Surrogate-model predictions

monoclinic ZrO2, Te atom occupying an O site next to an extra, interstitial O atom | ML-HSE06 (remark: shallow levels aren't counted) | +6/+4 thermodynamic level below the CBM 4.72 eV
Si-I, Cr interstitial and a single Li interstitial side by side | ML-HSE06 | binding energy (positive if they attract) (Fermi level at the conduction band's bottom) 0.34 eV
β-Ga2O3, first-neighbour pair formed by Ti substituting for Ga and the Si-on-O substitution | estimated HSE06 | binding energy (positive if they attract) (Si_O(+5) + Ti_Ga(+1) → Si_O–Ti_Ga(+6)) -1.19 eV
h-BN in P63/mmc, C on B's site next to F on N's site | estimated HSE06 (remark: shallow levels aren't counted) | +1/0 level, VBM-referenced 3.6 eV
baddeleyite-type HfO2, Mn substituting for Hf adjacent to an extra N atom between lattice sites | ML-HSE06 (remark: shallow levels aren't counted) | energy of the -3/-5 transition below the conduction band bottom 1.46 eV
wurtzite GaN, complex of Mg at a Ga site and an extra, interstitial Fe atom | surrogate HSE06 | energy lowering upon pairing, Mg_Ga(-1) + Fe_i(+3) → Mg_Ga–Fe_i(+2) 2 eV
Ge in Fd-3m, Sb hopping via vacancies, diamond-cubic, on Ge's site, paired with a vacancy of Ge, charge -1 | ML-predicted HSE06 | migration enthalpy 0.94 eV
theta-Al2O3 in C2/m, C occupying one O site adjacent to Ga at a site normally held by Al | ML-predicted HSE06 | binding energy (positive if they attract) (C_O(+4) + Ga_Al(0) → C_O–Ga_Al(+4)) 0.22 eV
ZrN, P_N bound to a nearest-neighbour N vacancy, rock-salt | estimated r2SCAN | diffusion barrier 4.08 eV
α-quartz SiO2 in P3221, Zr on the Si site beside Br replacing an O atom | surrogate HSE06 | pair binding energy (Br_O(+1) + Zr_Si(0) → Br_O–Zr_Si(+1)) 0.63 eV
Hf0.5Zr0.5O2 in hafnia's polar orthorhombic form, with Hf and Zr in alternate (001) planes, W substituting for Hf in the first coordination shell of Al at a site normally held by Zr | ML-HSE06 | energy gain upon Al_Zr(-1) + W_Hf(+1) → Al_Zr–W_Hf(0) 0.39 eV
4H-SiC in P63mc, nearest-neighbour pair of one Cl atom in place of a host C atom and the Ti_Si substitutional defect | ML-predicted HSE06 | charge-neutral pair binding energy 1.44 eV
bulk 2H-MoS2, In in place of one Mo atom paired with a vacancy on the S site | ML-estimated HSE06 | charge-neutral pair binding energy 0.65 eV
beta-Si3N4 in P63/m, complex of substitutional Ga on the Si sublattice and Hf substituting for Si | surrogate HSE06 (remark: shallow levels aren't counted) | transition level for -1/-2 relative to the VBM 5.26 eV
diamond, nearest-neighbour pair of Mg substituting for C and Pt substituting for C | ML-estimated HSE06 | pair binding energy at total charge +2 5.22 eV